Estimated by a model fitted to DFT

Calculations on Y on Ga's site next to interstitial Cu in zinc-blende GaP (F-43m) with ML-predicted HSE06 yield an E_bind (positive means attraction) for EF at midgap of 0.23 eV.
With estimated HSE06, we obtain for Te on Si's site next to interstitial H in 4H-SiC (P63mc) an E_bind (positive means attraction) for neutral defects of 2.07 eV.
Calculations on interstitial Cu next to interstitial Li in α-quartz SiO2 (P3221) with ML-predicted HSE06 (remark: shallow levels aren't counted) yield a (2+/3+) defect level below the bottom of the conduction band of 6.89 eV.
With surrogate HSE06, we obtain for a Sr–Cl defect pair (Sr(Ga)–Clᵢ) in β-gallium oxide an E_bind (positive means attraction) for Fermi level at the host's own trapped hole's level of 0.45 eV.
With estimated HSE06, we obtain for a F–Mg defect pair (F(O)–Mg(Ti)) in rutile (titanium dioxide) (remark: shallow levels aren't counted) a (-/+) defect level above the top of the valence band of 0.46 eV.
With estimated HSE06, we obtain for a Ga atom occupying a Zr lattice site complexed with the vanadium interstitial in monoclinic zirconia an E_bind (positive means attraction) for (Ga(Zr)–vanadiumᵢ)⁰ formed from Ga(Zr)⁻ + vanadiumᵢ⁺ of 0.96 eV.
With ML-HSE06, we obtain for In on Ge's site next to interstitial Cl in diamond-cubic Ge (Fd-3m) an E_bind (positive means attraction) for neutral defects of 1.22 eV.
Calculations on S migration by the interstitial mechanism in SnO (P4/nmm) (tetragonal, charge 0) with ML-predicted r²SCAN yield a migration barrier of 0.85 eV.